# Predictions of a model fitted to DFT for real and hypothetical materials (not first-principles results)

formula	space group	system	functional	remark	result
Cl18 Cs2 Fr4 Pu3 (1-10) surface	P-1, no. 2	-	ML-r²SCAN+rVV10	-	surface energy σ 0.2 J/m2
Al4 In3 Sn1 Sr2	P-4m2, no. 115	-	ML-DFT (r2SCAN)	-	predicted electronic band gap 0.0 eV
AgCd2AlS4	I-42m	In on Cd's site	ML-hybrid DFT (HSE06)	further charges may be stable	(+1/0) thermodynamic transition level above the valence band edge 2.4 eV
F6 Ge1 Ti1 (0001) surface	R3, no. 146	from the bulk band edges	ML-DFT (r2SCAN)	-	ionization potential (IP) 8.5 eV
Mn1 Se5 Te2 Y4	Cmc21, no. 36	for T = 300 K	ML-DFT (r2SCAN)	-	lattice thermal conductivity κl in the absence of isotopic disorder 1.3 W/m·K
amorphous Zr55Ti24Hf21 oxide	-	-	ML-r²SCAN+rVV10	a learned potential made the glass	mass density 6.0 g/cm³
RuGa2Al4	Cmcm	(011) surface	ML-DFT (r2SCAN)	-	surface energy σ 1.2 J/m2
Ag4 Na8 Rb1 (211) surface	P42/mnm, no. 136	-	ML-DFT (r2SCAN)	-	workfunction 2.5 eV
Pd	-	phosphorus dissolved at low concentration	ML-DFT (r2SCAN)	-	impurity solution energy relative to its pure element -0.9 eV
As4 Ta4 Zr1 (210) surface	I4/m, no. 87	-	ML-DFT (r2SCAN)	-	workfunction 3.9 eV
F11 Ga3 (001) surface	I41/amd, no. 141	-	ML-DFT (r2SCAN)	-	ionization potential (IP) 10.1 eV
a-SiO2 with a largely disordered AlIr overlayer	-	-	ML-DFT (r2SCAN)	a learned potential made the glass	work of separation W_sep without relaxation 1.6 J/m2
Al1 Bi1 S5 Sr2	Cmc21, no. 36	-	ML-hybrid DFT (HSE06)	-	clamped-ion dielectric permittivity ε(∞) 5.8
Ta(Y) alloy at 550 K	-	-	ML-DFT (r2SCAN)	-	GB segregation free energy -1.0 eV
Bi1 O6 Pb1 Sb1	P-31c, no. 163	-	ML-DFT (r2SCAN)	-	compression modulus 133 GPa
amorphous Si0.38Al0.33B0.2Zn0.09O1.645	-	-	ML-DFT (r2SCAN)	a learned potential made the glass	zero-frequency dielectric constant 5.5
amorphous Cu56S32Te12	-	-	ML-r²SCAN+rVV10	a learned potential made the glass	formation energy relative to the pure elements 0.0 eV/atom
Cd2 Ga1 Na1 S4	I-42m, no. 121	-	ML-r²SCAN and r²SCAN+rVV10	-	clamped-ion dielectric permittivity ε(∞) 4.8
Ge1 Se2	I-42d, no. 122	As replacing Ge	ML-DD-RSH-CAM	further charges may be stable	acceptor ionization energy (0/-1) 1.6 eV
Ba2 S2 Sc1	Ibam, no. 72	-	ML-r²SCAN+rVV10	-	E_form -1.8 eV/atom
Al1 C2 N1 Si2	Pmn21, no. 31	N monovacancy	ML-DD-RSH-CAM	further charges may be stable	(+1/0) thermodynamic transition level above the valence band edge 2.8 eV
Pt7Cu deposited on AlGaN2(000-1)	-	-	ML-r²SCAN with HSE06 band edges	this method failed a lab check	Ec − EF at the interface 2.2 eV
La2 O7 Zr2	Cmc21, no. 36	migration of the La vacancy, ion charge: 3, path: the easiest	ML-HSE06 on a learned potential's paths	-	Em 2.5 eV
Mn2SeI2	R-3m	interstitial H	an ML model of the study of a defect (r²SCAN+rVV10, against HSE06's band edges)	further charges may be stable	E_f(defect) at EF = (EV + EC)/2 for the most favorable chemical potentials 1.9 eV
CdSiSe2S	C2221	-	ML-DFT (r2SCAN)	-	shear modulus μ 16 GPa
orthorhombic Ni2Si(101)/rhombohedral CuInO2(01-12) stack	-	-	ML-r²SCAN+rVV10 with HSE06 band edges	this method failed a lab check	Ec − EF at the interface 0.4 eV
1L-PtSe2/Zn(10-10)	-	-	ML-r²SCAN+rVV10	-	ideal work of separation (unrelaxed) 0.5 J/m2
Cs2 Li1 Sb1 Se4	I-4, no. 82	-	ML-r²SCAN+rVV10	-	electron effective mass 0.9 m0
1L-WSi2N4/TaC(100)	-	-	ML-r²SCAN+rVV10	-	ideal work of separation (unrelaxed) 0.4 J/m2
Ga3 Mn1 Pt4 Y2	P-4m2, no. 115	neutral Ga monovacancy, Ga-rich conditions	ML-DFT (r2SCAN)	-	E_form 2.0 eV
C2 Ta2 W1	P4/nmm, no. 129	-	ML-DFT (r2SCAN)	-	electron-phonon resistivity at 300 K 17 micro-ohm cm
AgMg(110) deposited on La2SiO5(−101)	-	-	ML-r²SCAN+rVV10	this method failed a lab check	ideal work of separation 1.0 J/m2